Formula	Method	Unrelaxed work of separation W_sep [J/m²]
Hf(10-10) contact to 1L WSSe (S side down)	ML-r2SCAN+rVV10	3.25
Sb(01-12) contact to 1L SnO	ML-r2SCAN+rVV10	0.30
Ir(110) contact to 1L Bi2Te3	ML-r2SCAN+rVV10	3.15
Cd(0001) contact to 1L HfS2	ML-r2SCAN+rVV10	0.52
NiTe2 contact to 1L MoSSe (Se side down)	ML-r2SCAN+rVV10	0.30
ZrN(100) contact to 1L PtTe2	ML-r2SCAN+rVV10	1.38
monolayer PtS2 on Au(100)	ML-r2SCAN+rVV10	0.85
Mo(110) contact to 1L HfS2	ML-r2SCAN+rVV10	2.07
Mo(111) contact to 1L GaS	ML-r2SCAN+rVV10	2.59
Zn(0001) contact to 1L SnSe	ML-r2SCAN+rVV10	0.59
monolayer GaTe on TiTe2	ML-r2SCAN+rVV10	0.24
RuO2(110) contact to 1L SnO	ML-r2SCAN+rVV10	1.58
Al(100) contact to 1L MoSSe (S side down)	ML-r2SCAN+rVV10	0.49
monolayer WS2 on Mo(111)	ML-r2SCAN+rVV10	1.58
Co(0001) contact to 1L phosphorene	ML-r2SCAN+rVV10	3.27
monolayer SnSe on TaSe2	ML-r2SCAN+rVV10	0.42
monolayer MoTe2 on IrTe2	ML-r2SCAN+rVV10	0.35
monolayer Bi2Se3 on AuIn2(111)	ML-r2SCAN+rVV10	0.50
monolayer HfS2 on Mg(10-10)	ML-r2SCAN+rVV10	0.83
monolayer α-In2Se3 (tetrahedral In down) on PtTe	ML-r2SCAN+rVV10	0.30
monolayer MoSe2 on PtTe	ML-r2SCAN+rVV10	0.33
Nb(100) contact to 1L MoSSe (S side down)	ML-r2SCAN+rVV10	3.50
monolayer PtTe2 on ZrSiSe	ML-r2SCAN+rVV10	0.32
Al(111) contact to 1L PdSe2	ML-r2SCAN+rVV10	2.28
monolayer α-In2Se3 (octahedral In down) on TiTe2	ML-r2SCAN+rVV10	0.26
Y(10-10) contact to 1L GeS	ML-r2SCAN+rVV10	5.11
Ir(111) contact to 1L SnSe2	ML-r2SCAN+rVV10	2.80
Ag(110) contact to 1L ZrSe3	ML-r2SCAN+rVV10	1.18
Tl(10-10) contact to 1L phosphorene	ML-r2SCAN+rVV10	0.48
monolayer α-In2Se3 (octahedral In down) on NbS2	ML-r2SCAN+rVV10	0.27
Pd(100) contact to 1L α-In2Se3 (tetrahedral In down)	ML-r2SCAN+rVV10	1.85
Co(10-10) contact to 1L PbI2	ML-r2SCAN+rVV10	0.58